Estimated by a model fitted to DFT

{"compound": "LaZn5 (10-10)/Tm (10-10)", "method": "estimated r2SCAN+rVV10", "ideal work of separation [J/m^2]": 2.87}
{"compound": "P63/mmc Ti(10-11) on Cmcm YSi(001)", "method": "estimated r2SCAN+rVV10", "ideal work of separation [J/m^2]": 2.92}
{"compound": "Fd-3m Bi2Sn2O7(110) on F-43m ScNiSb(110)", "method": "estimated r2SCAN+rVV10", "ideal work of separation [J/m^2]": 1.54}
{"compound": "Fe (111)/CoSi (111)", "method": "estimated r2SCAN+rVV10", "ideal work of separation [J/m^2]": 3.74}
{"compound": "CsAu (110)/HfSe3 (10-1)", "method": "estimated r2SCAN+rVV10", "ideal work of separation [J/m^2]": 0.49}
{"compound": "P-6m2 NbN(10-12) on Fm-3m ScSe(100)", "method": "estimated r2SCAN+rVV10", "ideal work of separation [J/m^2]": 2.7}
{"compound": "FeP2 (101)/LaBO3 (100)", "method": "estimated r2SCAN+rVV10", "ideal work of separation [J/m^2]": 0.97}
{"compound": "Ti2GaC (0001)/SrBiO3 (011)", "method": "estimated r2SCAN+rVV10", "remark": "this method failed a lab check: work of separation", "ideal work of separation [J/m^2]": 4.67}